Surrogate-model predictions

RbLaSe2(10-14) (R-3m) on a disilicon dinitride oxide (010) (Cmc21) substrate by surrogate r²SCAN+rVV10 -> work of separation 1.81 J/m²
F-43m CuI(100) on Pnnm FeSe2(101) by surrogate r²SCAN+rVV10 -> work of separation 0.54 J/m²
TiN(001) on SiO2(111) (α-cristobalite structure) by surrogate r²SCAN+rVV10 (remark: this method failed a lab check: a work of adhesion's change between two substrates) -> work of separation 1.52 J/m²
germanium telluride (100) (Fm-3m) on a Sr2In2O5(100) (Ima2) substrate by surrogate r²SCAN+rVV10 -> work of separation 1.79 J/m²
lutetium monosulfide (100) (Fm-3m) on a copper gallium sulfide (110) (I-42d) substrate by surrogate r²SCAN+rVV10 (remark: this method failed a lab check: work of separation) -> work of separation 1.3 J/m²
beryllium fluoride (10-10) (P3121) on a thallium iodide (010) (Cmcm) substrate by surrogate r²SCAN+rVV10 -> work of separation 0.36 J/m²
zirconium ditelluride (0001) (P-3m1) on a bismuth(0001) (R-3m) substrate by surrogate r²SCAN+rVV10 -> work of separation 0.37 J/m²
calcium(100) (Fm-3m) on a calcium molybdate (001) (I41/a) substrate by surrogate r²SCAN+rVV10 (remark: this method failed a lab check: work of separation) -> work of separation 1.47 J/m²